Estimates, from a fitted model

For each compound: ML-estimated C11 [GPa]; ML-estimated temperature of fusion [K]; ML-estimated polycrystalline bulk modulus [GPa]; ML-estimated thermal conductivity [W/(m K)]; ML-estimated Young modulus [GPa]
In5Si16Pt10: 232 1300 150 16.9 161
MnCu2O: 151 1400 100 14.4 101
CaSc2Ni9: 205 1500 140 24.2 170
Gd0.99Tb0.01: 67 1500 38 7.2 54
Ge0.47Pb0.53O2: 241 1300 180 12.0 192
Sr3MgTa2O9: 264 2300 150 2.98 218
CeRh4Sb12: 174 1300 90 2.63 133
Zn0.4Ge0.6: 99 630 70 20.5 83